Surrogate-model predictions

Q: What does ML-predicted r2SCAN+rVV10 give for hexagonal V2AlC (0001) on a rhombohedral Pt2Te3 (0001) substrate?
A: The ideal work of separation is 2.29 J/m2.

Task: estimate the ML-predicted r2SCAN+rVV10 result for cubic K2SiF6 (110) on a monoclinic Bi2In4S9 (001) substrate.
Answer: ideal work of separation 0.3 J/m2